Estimates, from a fitted model

Columns: ML-estimated Debye temperature [kelvins]; ML-estimated Young's modulus [GPa]; ML-estimated bulk modulus K [GPa]; ML-estimated formation enthalpy [eV/atom]
GdIn6V6, 330 151 109 -0.17
LaCu0.4Te1.88Se0.12 (Pbcm), 220 68 55 -1.41
PrTb0.5Mg0.5Ga, 240 77 55 -0.54
AlErSi, 400 153 91 -0.63
Co0.72Pb1.28, 170 79 72 0.17
CCd3Sn, 210 76 63 0.34
Ag3Eu5, 140 29.6 24.9 -0.28
Al2Co3Pr5 (I213), 210 57 58 -0.27
Rb8Si44, 440 124 81 -0.09
Hf2Nd2NiO11S, 410 148 124 -3.02
Ru2Sb2TiZn, 320 168 135 -0.42
NiOsSi3, 410 225 195 -0.40
Cs0.245Tl0.735Bi0.81Te1.21, 120 31.2 23.6 -0.34
Ag2ISb2Ti2, 170 57 55 -0.41
CeMnSn3, 210 88 64 -0.49
CMg2O4, 690 156 110 -2.56